Estimates only: a machine-learned model predicted what each named method would give, and no value below is a calculation or measurement. Some random noise has been added.

ML-HSE06 puts the defect-pair binding energy for an interstitial S atom with the Pd_i defect as its nearest neighbour in germanium (remark: all defects neutral) at 1.0 eV.
Checked the ML-HSE06 vacancy-dopant cluster binding energy (amount by which the neutral cluster lies below all its isolated neutral parts) for a monovacancy with two Zn and one N substituted in its first shell in germanium and got about 3.3 eV.
Turning to one Li atom in an interstitial position bound to the dopant-decorated vacancy ZnV in Si (Fd-3m), the ML-HSE06 interstitial trapping energy (energy before capture minus energy after, neutral charge states throughout) amounts to 1.4 eV.
If ML-HSE06 is used for substitutional Se on the Ge site directly beside the Cr interstitial in SiGe, ordered as zinc blende (the real alloy is random), the resulting pair dissociation energy (energy needed to split the neutral pair into isolated neutral defects) is 0.4 eV.
Applied to Zn at an interstitial site added to a complex of one vacancy and one Ga on adjoining lattice sites in germanium, ML-HSE06 gives the interstitial trapping energy (energy before capture minus energy after, neutral charge states throughout) as 4.12 eV.
Within ML-HSE06, the pair binding energy for a substitutional Y atom adjacent to an extra Ni atom between lattice sites in germanium (remark: all defects neutral) comes to 2.8 eV.
With the ML-HSE06 functional, the pair dissociation energy (energy needed to split the neutral pair into isolated neutral defects) for SiGe, ordered as zinc blende (the real alloy is random) with Pd substituting for Ge sitting right next to an extra Ni atom between lattice sites works out to 1.8 eV.
Note that the ML-HSE06 cluster binding energy (isolated neutral vacancy and dopants minus the neutral cluster) for a complex of one vacancy and two As and one P on adjoining lattice sites in germanium is 4.6 eV.
In ML-HSE06, the pair binding energy associated with substitutional Cu on the Ge site next to Li occupying one Ge site in germanium (remark: all defects neutral) is 0.9 eV.
